Estimates, from a fitted model

For each compound: ML-estimated formation enthalpy [eV/at.]; ML-estimated bulk modulus B [GPa]
GdBS3 = -1.45 67
AsFO = -1.73 15
GaSe3 = -0.48 23
Al4SiO8 [C2/m] = -3.38 190
Cs2WO4 = -2.35 22
FeSeF = -1.34 54
Ni7Si = -0.23 210
Ho2Rb3Ti3As5O23 = -2.44 65
CePr11Ti [I4/mmm] = -0.05 31
orthorhombic Tb0.2Gd0.8CoO2.968 [Pnma, No. 62] = -2.63 190
La4Mo3O13 = -2.97 120
K3NdCaBr8 = -2.18 16
Cs2KLaCl6 = -2.47 16
cubic Li1.6In0.4 [Fd-3m, No. 227] = -0.22 22
SnSeTe = -0.30 32
TlNaTe2 = -0.52 20
AgV2 = 0.14 150
Mo0.4Pd0.6 = -0.08 230
SnB2Br10 = -0.67 8
CuHg2 = -0.01 60
Ta7C3 = -0.65 270
cubic CoAg [Fm-3m, No. 225] = 0.26 130
hexagonal AlInS3 [P61, No. 169] = -1.08 36
dysprosium sesquiselenide = -2.10 71
MgAl = -0.03 52
H5Se = 0.14 5.8
Ce5Rh3 = -0.66 55
Li3AlCo3P5 = -0.68 90
KHCl2 = -1.53 15
Ni3Ge4 = -0.27 140
F2NaRb = -2.92 35
Ho3S4 = -2.33 90